Predictions of a model fitted to DFT.

With ML-r2SCAN+rVV10, we obtain for C₈H₄F₄O (space group P2₁/c) a heat of formation of -0.6 eV atom⁻¹.